Rough figures, taken from calculations and perturbed at random.

We report the approximate HSE06 solute partitioning energy from silicon into Si0.5Ge0.5 for an interfacial Sn_Ge or Sn_Si defect in the Si0.5Ge0.5/Si(111) heterostructure (sheet concentration of 1.95×10¹⁴ atoms/cm²) (remark: the alloy is an ordered stand-in) as about 0.00 eV.
Q: What is the approximate HSE06 metastable (-2/-1) defect level below the bottom of the conduction band for C on As's site next to a vacancy of As in zinc-blende AlAs (F-43m)? A: 0.77 eV.
The predicted E(impurity at interface) − E(impurity in bulk Si) for Pb in place of Ge or Si at the interface of Si0.5Ge0.5 on Si(111) (0.65×10¹⁴ per cm²) (remark: the alloy is an ordered stand-in), using approximate r²SCAN, is about -0.02 eV.
When the (Bi_Si–C_i) defect complex in silicon (Si) (remark: the host may rearrange around Bi_Si–C_i(0); the host may rearrange around Bi_Si–C_i(-1)) is treated with approximate r²SCAN, the (-1/0) defect level above the top of the valence band is about 0.84 eV.
The approximate HSE06 (0/+1) defect level below the bottom of the conduction band for B on C's site next to interstitial F in 4H-SiC (P63mc) is about 2.5 eV.
Property: metastable (-1/0) defect level above the top of the valence band; system: the (Si_Y–O_i) defect complex in cubic yttria (Ia-3, #206) (remark: the host may rearrange around Si_Y–O_i(0)); approximate HSE06 value: about 1.33 eV.
Density functional theory with approximate r2SCAN+rVV10 with HSE06 band edges puts the conduction band offset (film relative to the substrate) for C(100) [Fd-3m] grown on HfO2(001) [P42/nmc] at about 2.4 eV.
Our approximate HSE06 estimate of the energy barrier for three-dimensional migration for N_i migration in zirconium orthosilicate (ZrSiO4) (I41/amd, #141, zircon-type, charge state -3) is 1.28 eV.
For a system consisting of the Ni–vacancy pair moving on the Ti sublattice in titanium disilicide (TiSi2) (Fddd, #70, C54), the approximate r²SCAN energy at the top of the highest solute-atom jump is about 3.33 eV.
Method: approximate r2SCAN+rVV10; property: work of separation; structure: Mo3Ge(110) [Pm-3n] on SiO2(01-11) [P3221] (remark: this method failed a lab check: work of separation); value: about 2.7 J m⁻².
